Rough figures, taken from calculations and perturbed at random

| Formula | Space group | Case | Method | Remark | Result |
|---|---|---|---|---|---|
| SiC | - | -2 state of Se(Si) diffusing via V(Si), 4H | approximate r2SCAN | - | migration barrier (within the (0 0 1) plane) 5.45 eV |
| C | Fd-3m | diffusing Cl interstitials in the -1 charge state, diamond-cubic | approximate r2SCAN | The program warned of excitonic_instability at the lowest form or on the highest hop, so an electronic state may not be the lowest; At the highest saddle the closed shell isn't the lowest electronic state; If the spin changes on the way, to 2 unpaired electrons, the barrier in r2SCAN could be as low as 2.56 eV; If the spin changes on the way, to 2 unpaired electrons, the barrier in HSE06 could be as low as 2.89 eV | migration barrier (in all three dimensions) 2.35 eV |
| monoclinic HfO2 | - | +3 state of the F_O-V_O pair | approximate HSE06 | The guest and the vacancy have formal charges of one sign, so they may repel, and be kept together only by the definition | diffusion barrier (within the (1 0 0) plane) 1.41 eV |